Estimates, from a fitted model

Columns: ML-estimated mean atomic volume [Å³]; ML-estimated highest phonon frequency [cm^-1]; ML-estimated bulk modulus [GPa]; ML-estimated total thermal conductivity [W m⁻¹ K⁻¹]; ML-estimated modulus of elasticity [GPa]
Y5Se7 | 27, 227, 62, 2.2, 72
KSe3O3 | 20, 685, 19.8, 1.3, 27.0
Cs2GeH6O10 | 13.5, 2489, 22.2, 0.9, 22.7
Ca3Sn2Sb4 | 30, 197, 41.7, 7.0, 58
K3BiCl6 | 30, 254, 15.3, 0.59, 19.6
ZnSi3S4Br3 | 27, 691, 14.4, 1.8, 19.8
GeP2H17C6Cl3S2 | 12.6, 2900, 9.4, 1.6, 11.5
CsYSe2 | 32, 194, 38.8, 1.8, 58